* GaN/Ca2Y2O5 interface: ML-r²SCAN with hybrid band edges (remark: a learned potential made the glass; this method failed a lab check) electron barrier 1.29 eV
* Si/B0.6Sc0.4O1.5 interface: ML-r²SCAN with hybrid band edges (remark: a learned potential made the glass; this method failed a lab check) electron barrier 2.27 eV
* Si/Zr0.8Dy0.2O1.9 interface: ML-r²SCAN with hybrid band edges (remark: a learned potential made the glass; this method failed a lab check; 4f levels left out) electron barrier 1.25 eV
* GaN/Ga0.6Ge0.4O1.24N0.31 interface: ML-r²SCAN with hybrid band edges (remark: a learned potential made the glass; this method failed a lab check) electron barrier 0.51 eV